Task: estimate the ML-r²SCAN result for Cr₂HfRh₄Zn (space group R-3m).
Answer: estimated band gap 0.0 eV